# Values estimated by a neural network for known or invented materials (not first-principles results)

According to ML-r2SCAN+rVV10 with HSE06 band edges, a SnS2(0001) (P-3m1)/BaSnO3(100) (Pm-3m) junction has a conduction offset (film less substrate) of -1.1 eV. According to ML-r2SCAN+U, Cu4V2O9 (space group P-3c1) has a vibrational free energy (1000 K) of -218 meV/atom.